Approximate values from a learned model (not first-principles results)

formula & space group & method & conduction-band effective mass [m₀] \\
\hline
Zn$_3$SSe$_2$ & R3 & ML-HSE06 with spin-orbit coupling where it matters, over all directions & 0.171 \\
CaMgS$_2$ & R$\bar{3}$m & ML-DFT-r2SCAN & 0.47 \\
ScTiSbO$_6$ & P$\bar{3}$1c & ML-r2SCAN+rVV10 & 1.52 \\
C$_9$H$_9$ClN$_2$O$_2$ & P$\bar{1}$ & ML-r2SCAN+rVV10 & 6.2 \\